## vanadium zinc carbide (V4ZnC3) (P63/mmc)
ML-r2SCAN results
shear elastic modulus: 151 GPa

## amorphous Al71Sr23Si6 oxide
ML-r2SCAN results
remark: a learned potential made the glass
formation energy: -3.18 eV/atom

## Ni2Pt5Zn2 intermetallic (Imm2)
ML-r2SCAN results
plasma energy ħω_p: 4.45 eV

## X1 oxyorthosilicate-type La2SiO5(100) covered by Pb(001)
ML-r2SCAN+rVV10 with HSE06 band edges results
Schottky barrier to the conduction band: 2.79 eV

## non-crystalline Se0.43Sb0.3Te0.27
ML-r2SCAN with HSE06's shift results
remark: a learned potential made the glass; this method failed a lab check
predicted optical band gap (Tauc): 0.88 eV

## amorphous Co30Ga27Al23Te20 oxide
ML-r2SCAN+rVV10 results
remark: a learned potential made the glass
formation energy: -2.04 eV/atom

## SiS2 (silicon disulfide) (P21/c), aluminum dopant on a silicon site (Al_Si), in the growth that favours it most
ML-r2SCAN+rVV10 with HSE06 band edges results
remark: further charges may be stable
formation energy ΔEf with the Fermi level at the center of the bandgap: 0.19 eV

## P-3m1 MgBr2(0001) deposited on P42/mnm MgTa2O6(100)
ML-r2SCAN+rVV10 results
remark: this method failed a lab check
ideal work of separation: 0.17 J m⁻²

## non-crystalline Si0.36Al0.33La0.24Ca0.07Ox
ML-r2SCAN results
remark: a learned potential made the glass
formation energy: -3.25 eV/atom

## Pm-3m KMgF3(100) on Pnna GeAsSe(001)
ML-r2SCAN+rVV10 with HSE06 band edges results
valence-band offset (KMgF3 minus GeAsSe): -2.92 eV

## ZnGaPS (Pmn21)
ML-r2SCAN results
r2SCAN high-frequency relative permittivity: 7.19

## non-crystalline Ba0.44C0.28H0.21O0.07 (density 1.943 g/cm³)
ML-r2SCAN+rVV10 results
remark: a learned potential made the glass
formation energy: -0.77 eV/atom

## calcium iridium silicide (Ca4Ir2Si) (P4/mmm), (115) surface plane
ML-r2SCAN results
work function Φ: 2.83 eV

## barium beryllium selenide (BaBeSe2) (I-42d)
ML-HSE06 results
predicted band-gap energy: 2.76 eV

## R-3m NaYS2(0001) on Fd-3m Si(110), fit 3
ML-r2SCAN+rVV10 with HSE06 band edges results
valence-band offset (NaYS2 minus Si): -0.04 eV

## Si(110) contacted by RuSb, with Er segregated at the interface
ML-r2SCAN with HSE06 band edges results
remark: this method failed a lab check; 4f levels left out
Schottky barrier to the conduction band: 0.39 eV

## BiCrPO6 (C2)
ML-r2SCAN+U results
CBM effective mass: 6.6 m0

## Ge2Te2SeS (P21/c)
ML-r2SCAN+rVV10 results
mh*: 0.96 m0

## Ca2Cd8SnMoSe15 (Pca21), interstitial selenium (Se_i), in the growth that favours it most
ML-r2SCAN+rVV10 with HSE06 band edges results
remark: further charges may be stable
formation energy ΔEf with the Fermi level at the center of the bandgap: 0.89 eV

## monolayer SnSe2 on NiSi2(110)
ML-r2SCAN+rVV10 with HSE06 band edges results
remark: this method failed a lab check
Schottky barrier to the conduction band: 0.12 eV

## Fm-3m MgO(100)/Fm-3m CeO2(111)
ML-r2SCAN+rVV10 with HSE06 band edges results
valence-band offset (MgO minus CeO2): 0.69 eV

## P63/mmc Mg(0001) on F-43m InP(111)B
ML-r2SCAN+rVV10 with HSE06 band edges results
remark: this method failed a lab check
Schottky barrier to the conduction band: 0.36 eV

## Rb3CuAu2As2 (C2/m), neutral Au vacancy, Au-rich
ML-r2SCAN results
formation energy E_f: 1.31 eV

## scandium silver germanide (ScAgGe) (Pnma)
ML-r2SCAN results
plasma energy ħω_p: 1.24 eV

## RbCu2Sc3Te6 (C2/m)
ML-r2SCAN results
mh*: 0.312 m0

## RbAu2Sn intermetallic (Pnma), (101) surface plane
ML-r2SCAN results
work function Φ: 2.61 eV

## YCuO2 (R-3m), Mg on Y's site
ML-r2SCAN with HSE06 band edges results
remark: further charges may be stable
acceptor ionization energy (0/-1): 0.66 eV

## I4/mmm Ba3In2O6(001) deposited on Fd-3m Si(110), fit 4
ML-r2SCAN+rVV10 results
remark: this method failed a lab check
ideal work of separation: 1.38 J m⁻²

## non-crystalline Ti0.69Nb0.31Ox
ML-r2SCAN results
remark: a learned potential made the glass
low-frequency dielectric constant: 29.8

## strontium manganese beryllium phosphide (SrMnBeP2) (P-3m1)
ML-r2SCAN results
bulk modulus B: 68 GPa

## non-crystalline calcium silicon oxynitride (Ca0.55Si0.45O1.147N0.202)
ML-r2SCAN results
remark: a learned potential made the glass
low-frequency dielectric constant: 10.5

## a-Pr0.9Hf0.1O1.55/GaN
ML-r2SCAN with hybrid band edges results
remark: a learned potential made the glass; this method failed a lab check; 4f levels left out
conduction-band offset (Pr0.9Hf0.1O1.55 minus GaN): 1.51 eV